Estimated by a model fitted to DFT

Formula & Space group & System & Method & Remark & Result \\
\hline
zinc-blende SiGe & - & P on the Ge sublattice immediately neighbouring Mg occupying one Ge site, an ordered alloy & estimated HSE06 & shallow levels aren't counted & E(+1/-1) − E_VBM 0.03 eV \\
BN & F-43m & nearest-neighbour configuration of Sn on the B sublattice and Hf occupying one B site & surrogate HSE06 & shallow levels aren't counted & thermodynamic charge transition level (-1/-2) from the valence band 5.62 eV \\
α-Al2O3 & R-3c & lithium at an aluminum site paired with interstitial oxygen & ML-predicted HSE06 & shallow levels aren't counted & ε(+1/0) − E_V 0.92 eV \\
monoclinic HfO2 & - & vacancy of O next to interstitial Cu & estimated HSE06 & shallow levels aren't counted & transition level above valence band (+4/+3) 1.53 eV \\
2H-WS2 & - & interstitial K immediately neighbouring the Mo_W substitutional defect & ML-predicted HSE06 & - & binding energy, neutral complex from neutral partners -0.07 eV \\
wurtzite BeO & P63mc & gallium substituting for beryllium paired with selenium at an oxygen site & ML-HSE06 & - & binding energy for Ga_Be(+1) + Se_O(+1) → Ga_Be–Se_O(+2) -0.64 eV \\
4H-SiC & P63mc & barium substituting for carbon next to silicon at a carbon site & surrogate HSE06 & shallow levels aren't counted & ε(+4/+3) above the valence band maximum 0.09 eV \\
monoclinic ZrO2 & P21/c & extra N atom between lattice sites with substitutional Nb on the Zr site as its nearest neighbour & surrogate HSE06 & - & binding energy of the 0 complex 0.56 eV \\
wurtzite GaN & - & first-neighbour pair formed by one Na atom in an interstitial position and the F interstitial & ML-predicted HSE06 & shallow levels aren't counted & ε(+1/0) referenced to the valence band edge 0.3 eV \\
bulk 2H-MoS2 & - & H interstitial and a single Na interstitial side by side & surrogate HSE06 & - & fixed-charge binding energy (q = +2) -0.32 eV \\
tetragonal SrTiO3 & - & one Ge atom in place of a host Ti atom and a single P atom replacing Sr on neighbouring sites & surrogate HSE06 & shallow levels aren't counted & transition level for +3/+1 relative to the VBM 1.93 eV \\
zinc-blende GaP & - & beryllium substituting for gallium next to a beryllium interstitial & estimated HSE06 & shallow levels aren't counted & transition level above valence band (+1/-1) 1.72 eV \\
silicon & - & first-neighbour pair formed by Pd on the Si sublattice and one B atom in place of a host Si atom & ML-estimated HSE06 & shallow levels aren't counted & +1/0 level below the conduction band minimum 0.83 eV \\
zinc-blende InP & F-43m & Li_In-V_P complex & ML-estimated HSE06 & shallow levels aren't counted & E_C − ε(+1/-1) 0.58 eV \\
HfZrO4 & Pc & one Li atom in place of a host Hf atom and Y at a site normally held by Zr side by side, an ordered alloy & ML-predicted HSE06 & - & binding energy (positive if they attract) (Li_Hf(-3) + Y_Zr(-1) → Li_Hf–Y_Zr(-4)) -0.32 eV \\
MgO & Fm-3m & interstitial Pd [+1], rock-salt & ML-estimated HSE06 & - & migration energy 0.46 eV \\